- Mg₃ZrO₄ in P2/c, #13, (121) surface, from the bulk band edges: ML-HSE06 hybrid DFT E_vac − E_VBM 2.8 eV
- MnCo₃B₄ in Pm, #6, Co_Mn–Mn_Co double antisite, charge: 0: ML-r2SCAN meta-GGA close anti-site pair energy 0.1 eV